Neural-network predictions (not simulated directly)

ML-r2SCAN meta-GGA run on orthorhombic Ca₃O₃₀Pb₂Pt₅Sn₁₀ (Pmn2₁, #31) finished: estimated energy band gap = 1.17 eV
ML-HSE06 hybrid DFT run on cubic CrIrNa₈O₁₀ (Fd3̄m, #227) finished: estimated energy band gap = 1.86 eV
an ML model of a dielectric-dependent hybrid + spin-orbit coupling run on CaHfO3/Sr0.5Pb0.5ZrO3 on K0.5Na0.5NbO3(001) (remark: this method failed a lab check) finished: valence band step from Sr₀.₅Pb₀.₅ZrO₃ to CaHfO₃ = -1.32 eV
ML-r2SCAN and HSE06 run on GdCuOSe (P4/nmm) finished: low-frequency dielectric constant = 18.4
ML-HSE06 with spin-orbit coupling where it matters, over all directions run on ZnAlPS (P3m1) finished: m_e* = 0.40 m_0
ML-r2SCAN meta-GGA run on orthorhombic Co₄Fe₉Ni₅Pt₁₂ (Cmmm, #65) finished: bulk modulus = 220 GPa
ML-r2SCAN meta-GGA run on triclinic Hf₃MoN₆(010) slab (P1, #1), from the bulk band edges finished: ionization potential (IP) = 5.80 eV
ML-r2SCAN, quasi-harmonic to first order run on hexagonal AgCuO₄Sc₂ (P6̄m2, #187) finished: r2SCAN-calculated average linear thermal expansivity at T = 300 K = 4.9 ppm/°C
ML-r2SCAN, with HSE06's ε∞ run on orthorhombic Gd₂MgO₆Ti (Ibca, #73) finished: low-frequency dielectric constant = 20.8
ML-r2SCAN meta-GGA run on a-SiO₂/a-HfO₂ interface with Sc–Ta oxide interlayer (cation ratio 50:50) (remark: a learned potential made the glass; this method failed a lab check; the HfO2 is largely crystalline) finished: ΔV_T = -0.094 V
ML-r2SCAN meta-GGA run on tetragonal VZr₂ (I4/m, #87) finished: shear modulus = 28.3 GPa
ML-HSE06 + spin-orbit coupling run on InSb/InAs₀.₉₃₇₅Sb₀.₀₆₂₅ interface on Al₀.₈₇₅Ga₀.₁₂₅Sb(001) (remark: this method failed a lab check) finished: conduction band step from InSb to InAs₀.₉₃₇₅Sb₀.₀₆₂₅ = -0.75 eV
ML-r2SCAN+rVV10 run on tetragonal BiTiZr₂(110) slab (P4/mmm, #123) finished: E_surf = 1.30 J m-2
ML-r2SCAN+rVV10 run on amorphous Ge79Zn14Si7 oxide (remark: a learned potential made the glass) finished: mass density (ρ) = 3.82 g cm⁻³
ML-r2SCAN meta-GGA run on BaMgThTiO6 (Pc) finished: estimated energy band gap = 3.56 eV
ML-r2SCAN meta-GGA run on monoclinic B₂Co₂Y (C2/c, #15) finished: estimated energy band gap = 0.00 eV
ML-r2SCAN+rVV10 run on KYZr2Te6 (P-31m), (0001) surface finished: ionization potential (IP) = 3.25 eV
ML-r2SCAN meta-GGA run on cubic Ag₃Mg (Pm3̄m, #221) finished: room-temperature resistivity = 3.23 uOhm cm
ML-r2SCAN meta-GGA run on monoclinic Au₆Ge₂Sn (C2/m, #12) finished: plasma frequency = 5.45 eV
an ML model of a dielectric-dependent hybrid + spin-orbit coupling run on β-AlGaO3/β-AlIn0.5Ga0.5O3 on β-Al0.25In0.5Ga1.25O3(010) (remark: this method failed a lab check) finished: conduction band step from β-AlGaO₃ to β-AlIn₀.₅Ga₀.₅O₃ = -0.82 eV
ML-r2SCAN meta-GGA run on Mg8Hg3BeTe12 (P1), (001) surface finished: E_surf = 0.31 J m-2
ML-r2SCAN meta-GGA run on tetragonal AlF₄H₂LiNaRb (P4₂/mmc, #131) finished: bulk modulus = 51.3 GPa
ML-r2SCAN+U+rVV10 and PBEsol+U run on orthorhombic InLi₅Te₃ (Pnma, #62) finished: high-frequency relative permittivity = 7.55
ML-r2SCAN meta-GGA run on Ga7Bi2 (P42/mnm) finished: plasma frequency = 6.45 eV
ML-r2SCAN+rVV10 run on orthorhombic VC₁₀N₂H₈F₃ (I222, #23) finished: m_e* = 10.7 m_0
ML-r2SCAN meta-GGA run on monoclinic N₆NbTh₂V(102̄) slab (P2₁/c, #14) finished: ionization potential (IP) = 4.82 eV
ML-r2SCAN with HSE06's shift run on non-crystalline Ge₀.₅₇Hf₀.₄₃O₀.₉₂N₀.₇₂ (remark: a learned potential made the glass; this method failed a lab check) finished: estimated Tauc bandgap E_g = 3.49 eV
ML-r2SCAN+rVV10 with HSE06 band edges run on Fm3̄m BaS(100) with a P6/mmm YSi₂(112̄0) overlayer (remark: this method failed a lab check) finished: n-type Schottky barrier height = 0.65 eV
ML-r2SCAN+rVV10 run on non-crystalline Al₂O₃-MgO-HfO₂-SiO₂ (molar ratio 29:32.3:23.2:15.5) (remark: a learned potential made the glass) finished: formation energy relative to the pure elements = -3.25 eV/atom
ML-r2SCAN+rVV10 run on monolayer HfSe2 on Ir(111) finished: W_ad (unrelaxed) = 1.15 J m-2
ML-r2SCAN+rVV10 run on non-crystalline Te₄₂Hf₃₈Se₁₄Sn₆ (remark: a learned potential made the glass) finished: mass density (ρ) = 8.48 g cm⁻³
ML-r2SCAN+rVV10 run on P3̄m1 CaMg₂Bi₂(0001)/P3₁21 BeF₂(101̄0) (remark: this method failed a lab check) finished: W_sep = 0.90 J m-2